CaDyIn₂Ni₃Sn (#62) by ML-r²SCAN → volume-normalized absorption cross section of a small nanosphere in water (700–1350 nm) 6.10 μm²/μm³
TaP₂O₆ (#63) by ML-r²SCAN → volume-normalized absorption cross section of a small nanosphere in water (700–1350 nm) 6.56 μm²/μm³
Mo₄P₃Te₂ (#194) by ML-r²SCAN → volume-normalized absorption cross section of a small nanosphere in water (700–1350 nm) 4.09 μm²/μm³
Mg₂Ni₅B₄ (#69) by ML-r²SCAN → volume-normalized absorption cross section of a small nanosphere in water (700–1350 nm) 5.61 μm²/μm³
HfZr₂C (#36) by ML-r²SCAN → volume-normalized absorption cross section of a small nanosphere in water (700–1350 nm) 5.93 μm²/μm³
La₄AgPd₂Pt₄ (#166) by ML-r²SCAN → volume-normalized absorption cross section of a small nanosphere in water (700–1350 nm) 6.13 μm²/μm³
GaNiPt2 (P4/mmm) by ML-r²SCAN → volume-normalized absorption cross section of a small nanosphere in water (700–1350 nm) 3.07 μm²/μm³
Sc2ZrPdGa2Al3 (Amm2) by ML-r²SCAN → volume-normalized absorption cross section of a small nanosphere in water (700–1350 nm) 4.33 μm²/μm³
Sc₂PtAu (#123) by ML-r²SCAN → volume-normalized absorption cross section of a small nanosphere in water (700–1350 nm) 6.70 μm²/μm³
NbZnGa₂ (#123) by ML-r²SCAN → volume-normalized absorption cross section of a small nanosphere in water (700–1350 nm) 7.29 μm²/μm³
La₄Co₃ (#15) by ML-r²SCAN → volume-normalized absorption cross section of a small nanosphere in water (700–1350 nm) 3.75 μm²/μm³
TiGa₄Cu₃Ni₃ (#187) by ML-r²SCAN → volume-normalized absorption cross section of a small nanosphere in water (700–1350 nm) 4.70 μm²/μm³
Sr₃Pt₄Zn₂ (#12) by ML-r²SCAN → volume-normalized absorption cross section of a small nanosphere in water (700–1350 nm) 8.29 μm²/μm³
CaY2Zn6 (P4/nmm) by ML-r²SCAN → volume-normalized absorption cross section of a small nanosphere in water (700–1350 nm) 4.54 μm²/μm³
La₃PdPt₂ (#167) by ML-r²SCAN → volume-normalized absorption cross section of a small nanosphere in water (700–1350 nm) 6.51 μm²/μm³
MgGaFe₆ (#123) by ML-r²SCAN → volume-normalized absorption cross section of a small nanosphere in water (700–1350 nm) 4.65 μm²/μm³
Mg₃PdBi (#12) by ML-r²SCAN → volume-normalized absorption cross section of a small nanosphere in water (700–1350 nm) 5.08 μm²/μm³
Ba₂AlBiAs (#11) by ML-r2SCAN+rVV10 → volume-normalized absorption cross section of a small nanosphere in water (700–1350 nm) 7.31 μm²/μm³
Zr₃₆GaRu₇Rh₂₈ (#187) by ML-r²SCAN → volume-normalized absorption cross section of a small nanosphere in water (700–1350 nm) 4.74 μm²/μm³
Ca₃La₄Mg₂Zn₁₅Au₄ (#189) by ML-r²SCAN → volume-normalized absorption cross section of a small nanosphere in water (700–1350 nm) 4.17 μm²/μm³
B3Ru2Pt4W3 (P-43m) by ML-r²SCAN → volume-normalized absorption cross section of a small nanosphere in water (700–1350 nm) 3.25 μm²/μm³
CaPdSe₂ (#123) by ML-r2SCAN+rVV10 → volume-normalized absorption cross section of a small nanosphere in water (700–1350 nm) 5.00 μm²/μm³
La₆Sb₂Se₃S (#12) by ML-r2SCAN+rVV10 → volume-normalized absorption cross section of a small nanosphere in water (700–1350 nm) 20.1 μm²/μm³
Ba3Mg2 (P-3m1) by ML-r²SCAN → volume-normalized absorption cross section of a small nanosphere in water (700–1350 nm) 11.8 μm²/μm³
CaIrSn₃ (#107) by ML-r²SCAN → volume-normalized absorption cross section of a small nanosphere in water (700–1350 nm) 4.89 μm²/μm³
NbRu₃Zn₂ (#123) by ML-r²SCAN → volume-normalized absorption cross section of a small nanosphere in water (700–1350 nm) 5.69 μm²/μm³
Ba2Y3Ga8Sn2Ir3 (Pm) by ML-r²SCAN → volume-normalized absorption cross section of a small nanosphere in water (700–1350 nm) 5.32 μm²/μm³
Y₈Th₄Zn₆Ge (#204) by ML-r²SCAN → volume-normalized absorption cross section of a small nanosphere in water (700–1350 nm) 4.46 μm²/μm³
Au4In3Si (Pmm2) by ML-r²SCAN → volume-normalized absorption cross section of a small nanosphere in water (700–1350 nm) 2.13 μm²/μm³
La₆IrAg₅ (#65) by ML-r²SCAN → volume-normalized absorption cross section of a small nanosphere in water (700–1350 nm) 8.20 μm²/μm³
Cs2Mo3As3 (P-6m2) by ML-r2SCAN+rVV10 → volume-normalized absorption cross section of a small nanosphere in water (700–1350 nm) 2.43 μm²/μm³
Ag₃In₂Bi₂ (#12) by ML-r2SCAN+rVV10 → volume-normalized absorption cross section of a small nanosphere in water (700–1350 nm) 3.26 μm²/μm³